# Predictions of a model fitted to DFT for possibly hypothetical materials

BL AgSe2
functional: ML-r2SCAN+rVV10
remark: this method failed a lab check
energy per unit area required to separate the layers: 0.414 J m⁻²

trigonal Ag2InFeO4 (P-3m1, #164)
functional: ML-r²SCAN
lattice contribution to the thermal conductivity at 300 K (directional average, single isotope per element, r2SCAN + BTE): 16.1 W m-1 K-1

amorphous Ag52N32H11O5 at 2.369 g/cm³
functional: ML-r2SCAN+rVV10
remark: a learned potential made the glass
Young modulus: 79 GPa

NaMn3CoO8 (R-3m), (0001) surface
functional: ML-r²SCAN
ionization energy: 4.48 eV

tetragonal Ho7Mg8Cu7SnAu3 (P4/nmm, #129)
functional: ML-r²SCAN
plasma frequency: 3.53 eV

glassy Ge24Si20Te56 (at.%)
functional: ML-r²SCAN
remark: a learned potential made the glass
static relative permittivity εr: 17.2

Cmcm YGe(001) on Ccce AuSn4(010)
functional: ML-r2SCAN+rVV10
remark: this method failed a lab check
work per unit area to separate the interface into two free surfaces: 1.43 J m⁻²

glassy Ga4Ge20Te33Se43 (at.%)
functional: ML-r2SCAN+D3
remark: a learned potential made the glass
energy of formation (E_form): -0.10 eV/atom

hexagonal TiVZrN (P63mc, #186), Va_{N}^{0} center, nitrogen chemical potential at its upper limit
functional: ML-r²SCAN
E_f: 4.69 eV

orthorhombic Ti3Co4Zn4 (Immm, #71)
functional: ML-r²SCAN
K0: 134 GPa

ScCo/diamond(001) contact
functional: ML-r2SCAN with HSE06 band edges
remark: this method failed a lab check
ΦBn: 4.06 eV

rhombohedral Cs2Ba2Na3P47 (R-3c, #167)
functional: ML-r2SCAN+rVV10
hole effective mass: 3.7 m0

orthorhombic YScSe3 (Cmcm, #63)
functional: ML-r²SCAN
heat of formation: -2.06 eV/atom

monoclinic ThPdC2 (C2/m, #12)
functional: ML-r²SCAN
resistivity ρ at 300 K: 34.9 μΩ·cm

NbC (Fm-3m), (100) surface
functional: ML-r²SCAN
chlorine adsorption energy calculated with the r²SCAN functional: -1.29 eV

rhombohedral Sr3Mg5ZnPt3Au3 (R3c, #161)
functional: ML-r²SCAN
plasma frequency: 3.69 eV